Estimates, from a fitted model

# ML-estimated Debye temperature [kelvin]; ML-estimated atomic volume [Å³ per atom]; ML-estimated melting temperature T_m [K]; ML-estimated formation enthalpy [eV/atom]
LiCd, 226 18.3 794 -0.28
C$_{6}$Ti$_{6}$Y, 810 11.6 2867 -0.9
SrSi$_{1.7}$In$_{0.3}$, 323 24 1333 -0.42
Ca$_{5}$Ge$_{2}$P, 332 27 1577 -0.8
Fe$_{0.05}$Ni$_{0.95}$Bi$_{3}$, 131 26 684 -0.01
TaFe$_{1.1316}$Sb$_{0.0984}$Te$_{3}$, 175 25 1262 -0.31
V$_{0.3}$Te$_{0.7}$, 170 25 1122 -0.36
W$_{0.95}$Zr$_{0.05}$, 360 16.1 3405 0.00
AsCo$_{3}$, 354 12.0 1270 -0.14
Nb3Fe, 384 16.2 1869 -0.05
AlSi1.95P0.05, 521 17.6 1007 -0.01
Ge$_{6}$Tl$_{7}$Yb$_{4}$, 148 24 874 -0.36
Al$_{1.01}$Pd$_{0.1485}$Rh$_{0.495}$Au$_{0.3465}$ [Pm$\bar{3}$m, cubic], 346 14.5 1667 -0.8
Hf$_{2}$SbY, 229 24 2241 -0.69
Ge$_{2}$Sm$_{3}$Te$_{6}$, 201 30 1340 -1.1
NdEuCuSe3, 220 25 1468 -1.8